These calculated values have been blurred a little, so none is exact

| Compound | Space group | System | Theory | Remark | Result |
|---|---|---|---|---|---|
| BeO | P63mc | Cr migration by the interstitial mechanism, wurtzite, charge 0, unpaired electrons: 4 | approximate r2SCAN | - | 3D migration barrier 1.13 eV |
| hexagonal La₂O₃ | P3̄m1 | interstitial tin (Snᵢ) diffusion, +4 charge state | approximate HSE06 | - | migration energy in the (0 0 1) plane 1.42 eV |
| anatase TiO₂ | I4₁/amd | vacancy-mediated indium diffusion on the titanium sublattice, -5 charge state | approximate r2SCAN | The guest and the vacancy have formal charges of one sign, so they may repel, and be kept together only by the definition | migration barrier E_m in the [0 1 0] direction 2.12 eV |
| zinc-blende AlAs | F4̄3m | interstitial bromine (Brᵢ) diffusion, +1 charge state | approximate r2SCAN | - | 3D migration barrier 1.01 eV |
| rock-salt MgO | Fm3̄m | vacancy-mediated sulfur diffusion on the oxygen sublattice, neutral | approximate r2SCAN | - | 3D migration barrier 4.76 eV |
| zinc-blende BN | F4̄3m | interstitial arsenic (Asᵢ) diffusion, +5 charge state | approximate r2SCAN | In r2SCAN a form with the displaced host atom further from the guest, or the host further rearranged, lies up to 1.0 eV below the lowest compact form | 3D migration barrier 7.21 eV |
| zinc-blende ZnTe | F4̄3m | vacancy-mediated scandium diffusion on the zinc sublattice, -1 charge state | approximate r2SCAN | - | 3D migration barrier 1.56 eV |
| zinc-blende GaAs | F4̄3m | interstitial vanadium diffusion, +2 charge state, unpaired electrons: 3 | approximate HSE06 | - | 3D migration barrier 1.39 eV |